Task: estimate the ML-r2SCAN meta-GGA result for Sc3PtAu2 in P4/mmm.
Answer: atomisation energy per atom including spin-orbit effects 5.07 eV per atom

Q: What does ML-r2SCAN meta-GGA give for Tm5Mg2S8 in Immm?
A: The atomisation energy per atom including spin-orbit effects is 5.29 eV per atom.

Task: estimate the ML-r2SCAN meta-GGA result for BaRh3Si6 in Cmcm.
Answer: atomisation energy per atom including spin-orbit effects 5.19 eV per atom

Task: estimate the ML-r2SCAN meta-GGA result for Ca6In14NiGe3Pd6 in Pm.
Answer: atomisation energy per atom including spin-orbit effects 3.40 eV per atom

Task: estimate the ML-r2SCAN meta-GGA result for KMg2ReN4 in P1.
Answer: atomisation energy per atom including spin-orbit effects 4.53 eV per atom

Task: estimate the ML-r2SCAN meta-GGA result for NbFe2Mo5 in I4/mmm.
Answer: atomisation energy per atom including spin-orbit effects 5.41 eV per atom

Task: estimate the ML-r2SCAN meta-GGA result for SrCo2BiP in P4/nmm.
Answer: atomisation energy per atom including spin-orbit effects 3.66 eV per atom

Q: What does ML-r2SCAN meta-GGA give for Sr12Lu23BiO48 in Cm?
A: The atomisation energy per atom including spin-orbit effects is 6.54 eV per atom.

Task: estimate the ML-r2SCAN meta-GGA result for Zr2Fe2Au in P4/mbm.
Answer: atomisation energy per atom including spin-orbit effects 4.99 eV per atom

Q: What does ML-r2SCAN+rVV10 give for OsSe2Br12 in C2/m?
A: The atomisation energy per atom including spin-orbit effects is 2.22 eV per atom.

Q: What does ML-r2SCAN+rVV10 give for TlCrCl6 in R-3m?
A: The atomisation energy per atom including spin-orbit effects is 2.80 eV per atom.

Task: estimate the ML-r2SCAN meta-GGA result for Y5Rh2Au in I4/mcm.
Answer: atomisation energy per atom including spin-orbit effects 5.05 eV per atom

Task: estimate the ML-r2SCAN meta-GGA result for La3Pd2Mg in R-3c.
Answer: atomisation energy per atom including spin-orbit effects 4.15 eV per atom

Task: estimate the ML-r2SCAN meta-GGA result for Rh8Te in I4/mmm.
Answer: atomisation energy per atom including spin-orbit effects 4.85 eV per atom

Task: estimate the ML-r2SCAN meta-GGA result for Ba10SrCa6 in C2/m.
Answer: atomisation energy per atom including spin-orbit effects 2.05 eV per atom

Task: estimate the ML-r2SCAN meta-GGA result for Sc3Zr2Zn3 in P6_3/mcm.
Answer: atomisation energy per atom including spin-orbit effects 3.70 eV per atom

Q: What does ML-r2SCAN meta-GGA give for Zn3P2 in P4/mbm?
A: The atomisation energy per atom including spin-orbit effects is 2.46 eV per atom.

Q: What does ML-r2SCAN meta-GGA give for LaZr2Sc2Fe21Pt in Fdd2?
A: The atomisation energy per atom including spin-orbit effects is 4.75 eV per atom.

Task: estimate the ML-r2SCAN+rVV10 result for Sr2LaAgSe4 in P2/m.
Answer: atomisation energy per atom including spin-orbit effects 4.60 eV per atom

Task: estimate the ML-r2SCAN meta-GGA result for Hf3Ag3N in Fd-3m.
Answer: atomisation energy per atom including spin-orbit effects 5.17 eV per atom

Q: What does ML-r2SCAN meta-GGA give for YPt8P2 in C2/m?
A: The atomisation energy per atom including spin-orbit effects is 5.40 eV per atom.

Task: estimate the ML-r2SCAN meta-GGA result for V3Cr3Sn2 in R32.
Answer: atomisation energy per atom including spin-orbit effects 3.75 eV per atom

Task: estimate the ML-r2SCAN meta-GGA result for Ta4SnC2O in P-6m2.
Answer: atomisation energy per atom including spin-orbit effects 7.21 eV per atom

Task: estimate the ML-r2SCAN meta-GGA result for V2RhAg in P4/mmm.
Answer: atomisation energy per atom including spin-orbit effects 4.47 eV per atom

Q: What does ML-r2SCAN meta-GGA give for Sc8As3AlBi4 in R-3m?
A: The atomisation energy per atom including spin-orbit effects is 4.23 eV per atom.

Q: What does ML-r2SCAN meta-GGA give for NaCo2ThN2 in P-1?
A: The atomisation energy per atom including spin-orbit effects is 4.84 eV per atom.

Task: estimate the ML-r2SCAN meta-GGA result for Ta4Mn3Pt8W3C6 in P1.
Answer: atomisation energy per atom including spin-orbit effects 6.63 eV per atom

Q: What does ML-r2SCAN meta-GGA give for HfWN2 in P4/mmm?
A: The atomisation energy per atom including spin-orbit effects is 6.67 eV per atom.

Q: What does ML-r2SCAN+rVV10 give for C22H27Cl2NCa in P-1?
A: The atomisation energy per atom including spin-orbit effects is 4.76 eV per atom.

Task: estimate the ML-r2SCAN meta-GGA result for Ba2Pt5Ga4 in I-42m.
Answer: atomisation energy per atom including spin-orbit effects 4.54 eV per atom

Task: estimate the ML-r2SCAN meta-GGA result for Ba2Ni3Sn3Pd4 in P6_3mc.
Answer: atomisation energy per atom including spin-orbit effects 4.07 eV per atom

Q: What does ML-r2SCAN meta-GGA give for Ra2CdIrO6 in Fm-3m?
A: The atomisation energy per atom including spin-orbit effects is 4.64 eV per atom.